{"formula": "cubic ZrRu(110)/rhombohedral LaCuO2(01-12), fit 2", "xc": "ML-r2SCAN+rVV10 with HSE06 band edges", "remark": "this method failed a lab check", "electron barrier [eV]": 1.16}
{"formula": "face-centered cubic Ag(111)/rhombohedral Ga2O3(01-12)", "xc": "ML-r2SCAN+rVV10 with HSE06 band edges", "remark": "this method failed a lab check", "electron barrier [eV]": 1.13}